Machine-learning estimates, not calculations

Crystal & Theory & Remark & Work of separation W$_{sep}$ [J/m2] \\
\hline
Pnma LaScO3(100) on Fm-3m CaO(100) & surrogate r2SCAN+rVV10 & - & 1.07 \\
trigonal IrGe$_{4}$(10-11)/orthorhombic AuSn$_{4}$(010) stack & surrogate r2SCAN+rVV10 & - & 1.12 \\
tetragonal Zr$_{2}$Si(001)/tetragonal AgLaOS(001) stack & surrogate r2SCAN+rVV10 & this method failed a lab check: work of separation & 2.47 \\
cubic YB$_{12}$(100)/body-centered cubic Ta(100) stack & surrogate r2SCAN+rVV10 & - & 5.51 \\
P4/mmm SrNb4O6(001) on P63/mmc Co(0001) & surrogate r2SCAN+rVV10 & - & 1.63 \\
cubic CdTe(110)/GaSe(0001) (P6$_{3}$/mmc) stack & surrogate r2SCAN+rVV10 & - & 0.19 \\
tetragonal ZnGeAs$_{2}$(100)/tetragonal ZnSnP$_{2}$(100) stack & surrogate r2SCAN+rVV10 & - & 1.16 \\
face-centered cubic Rh(100)/hexagonal Sc$_{5}$Si$_{3}$(0001) stack & surrogate r2SCAN+rVV10 & - & 4.89 \\
tetragonal CuInS$_{2}$(101)/tetragonal K$_{2}$HgO$_{2}$(001) stack & surrogate r2SCAN+rVV10 & - & 0.28 \\
hexagonal SrAg$_{5}$(0001)/rhombohedral InF$_{3}$(11-20) stack & surrogate r2SCAN+rVV10 & this method failed a lab check: work of separation & 1.85 \\
hexagonal Cd(0001)/orthorhombic LaCrO3(110) & surrogate r2SCAN+rVV10 & this method failed a lab check: work of separation & 0.76 \\
L12 VRh$_{3}$(111)/β-DyH$_{2}$(111) stack & surrogate r2SCAN+rVV10 & - & 2.9 \\
Ca(001)/BaSO$_{4}$(100) interface & surrogate r2SCAN+rVV10 & this method failed a lab check: a work of adhesion's change between two substrates & 0.97 \\
rhombohedral NaTmS$_{2}$(10-14)/orthorhombic perovskite BaTiO$_{3}$(100) stack & surrogate r2SCAN+rVV10 & - & 1.71 \\
P-4m2 AlInAs2(112) [zincblende (110)] on Fm-3m Mg2Sn(110) & surrogate r2SCAN+rVV10 & - & 0.86 \\
tetragonal MoSi$_{2}$(110)/tetragonal Ta$_{2}$Si(101) stack & surrogate r2SCAN+rVV10 & - & 3.92 \\